Values estimated by a neural network for known or invented materials (not first-principles results):

According to ML-r2SCAN, melt-quenched amorphous Si0.7Ti0.16B0.08La0.06O1.93 (remark: a learned potential made the glass) has a static dielectric constant ε_0 of 5.80.
According to ML-r2SCAN, melt-quenched amorphous Si0.72B0.16Ge0.12O1.92 (remark: a learned potential made the glass) has a static dielectric constant ε_0 of 3.90.
At the ML-r2SCAN level, melt-quenched amorphous Ge0.33Sb0.1Te0.09Se0.48 (remark: a learned potential made the glass) shows a static dielectric constant ε_0 of 18.7.
At the ML-r2SCAN level, melt-quenched amorphous Pb0.4Si0.19Se0.41 (remark: a learned potential made the glass) shows a static dielectric constant ε_0 of 20.5.
At the ML-r2SCAN level, melt-quenched amorphous Ga0.5Al0.33Zr0.17O1.585 (remark: a learned potential made the glass) shows a static dielectric constant ε_0 of 12.2.
At the ML-r2SCAN level, non-crystalline (TiO2)0.693(Ta2O5)0.216(Al2O3)0.092 (remark: a learned potential made the glass) shows a static dielectric constant ε_0 of 21.4.
According to ML-r2SCAN, melt-quenched amorphous Sc0.53Si0.47O1.735 (remark: a learned potential made the glass) has a static dielectric constant ε_0 of 10.4.
According to ML-r2SCAN, melt-quenched amorphous Zr0.69Ta0.21Al0.1O2.055 (remark: a learned potential made the glass) has a static dielectric constant ε_0 of 21.4.
According to ML-r2SCAN, non-crystalline (La2O3)0.319(ZrO2)0.582(Al2O3)0.099 (remark: a learned potential made the glass) has a static dielectric constant ε_0 of 22.7.
At the ML-r2SCAN level, melt-quenched amorphous silicon calcium lanthanum boron oxynitride (Ca/(Si+Ca+La+B) = 0.22, La/(Si+Ca+La+B) = 0.16, B/(Si+Ca+La+B) = 0.09, N/(N+O) = 0.06) (remark: a learned potential made the glass) shows a static dielectric constant ε_0 of 9.4.
At the ML-r2SCAN level, amorphous Hf90Se5Te5 oxide (remark: a learned potential made the glass) shows a static dielectric constant ε_0 of 18.6.
At the ML-r2SCAN level, melt-quenched amorphous Sr0.07Fe0.06Si0.77H0.1 (2.153 g/cm3) (remark: a learned potential made the glass) shows a static dielectric constant ε_0 of 15.7.
According to ML-r2SCAN, amorphous Sc51B27Sr22 oxide (remark: a learned potential made the glass) has a static dielectric constant ε_0 of 13.3.
At the ML-r2SCAN level, melt-quenched amorphous Al0.68Li0.32O1.18 (remark: a learned potential made the glass) shows a static dielectric constant ε_0 of 7.9.
At the ML-r2SCAN level, amorphous Ni90Sc10 oxide (remark: a learned potential made the glass) shows a static dielectric constant ε_0 of 13.2.
According to ML-r2SCAN, melt-quenched amorphous Hf0.65C0.16N0.19 (2.938 g/cm3) (remark: a learned potential made the glass) has a static dielectric constant ε_0 of 16.9.
According to ML-r2SCAN, amorphous Ge57Ta43 oxide (remark: a learned potential made the glass) has a static dielectric constant ε_0 of 10.5.
According to ML-r2SCAN, melt-quenched amorphous aluminum silicon scandium oxynitride (Si/(Al+Si+Sc) = 0.28, Sc/(Al+Si+Sc) = 0.21, N/(N+O) = 0.29) (remark: a learned potential made the glass) has a static dielectric constant ε_0 of 10.4.
At the ML-r2SCAN level, amorphous Ti36Hf28Si27Al9 oxide (remark: a learned potential made the glass) shows a static dielectric constant ε_0 of 13.6.
At the ML-r2SCAN level, melt-quenched amorphous silicon magnesium oxynitride (Mg/(Si+Mg) = 0.05, N/(N+O) = 0.32) (remark: a learned potential made the glass) shows a static dielectric constant ε_0 of 5.55.
According to ML-r2SCAN, non-crystalline (ZnO)0.78(Ga2O3)0.159(Al2O3)0.061 (remark: a learned potential made the glass) has a static dielectric constant ε_0 of 11.6.
At the ML-r2SCAN level, melt-quenched amorphous Ir0.19Zr0.18C0.24H0.39 (2.406 g/cm3) (remark: a learned potential made the glass) shows a static dielectric constant ε_0 of 16.8.
At the ML-r2SCAN level, melt-quenched amorphous silicon calcium oxynitride (Ca/(Si+Ca) = 0.08, N/(N+O) = 0.77) (remark: a learned potential made the glass) shows a static dielectric constant ε_0 of 8.4.
At the ML-r2SCAN level, melt-quenched amorphous As0.64S0.36 (remark: a learned potential made the glass) shows a static dielectric constant ε_0 of 11.0.